Surrogate-model predictions

| crystal | method | remark | interfacial work of separation [J/m2] |
|---|---|---|---|
| LuIr2(111) on an In(101) substrate | ML-predicted r²SCAN+rVV10 | - | 2.5 |
| Sb2S3(100) on a BaAu2P4(111) substrate | ML-predicted r²SCAN+rVV10 | - | 0.85 |
| Ti6O(10-10) on a Mo5Si3(100) substrate | ML-predicted r²SCAN+rVV10 | - | 5.21 |
| β-gallia-structured Al2O3(100) covered by Na(110) | ML-predicted r²SCAN+rVV10 | this method failed a lab check: a work of adhesion's change between two substrates | 0.42 |
| P42/mnm SnO2(100) on Pnma CaZrO3(001) | ML-predicted r²SCAN+rVV10 | - | 2.4 |
| Fm-3m HoS(100) on I4/mmm ZrH2(112) | ML-predicted r²SCAN+rVV10 | - | 1.42 |
| LaMg2(100) on an AlSb(100) substrate | ML-predicted r²SCAN+rVV10 | this method failed a lab check: work of separation | 2.42 |
| Fm-3m ZrC(100) on Fm-3m SrSe(100) | ML-predicted r²SCAN+rVV10 | this method failed a lab check: work of separation | 0.59 |